Machine-learning estimates, not calculations

According to estimated r²SCAN+rVV10, P-3m1 HfS2(0001) on P4/mmm Ca3BN3(110) has a separation work of 0.6 J/m2.
At the estimated r²SCAN+rVV10 level, fcc copper (111) on top of trigonal Co2AlSi2 (01-11) shows a separation work of 2.9 J/m2.
At the estimated r²SCAN+rVV10 level, orthorhombic Si2CN4 (100) on top of cubic lead telluride (100) shows a separation work of 0.5 J/m2.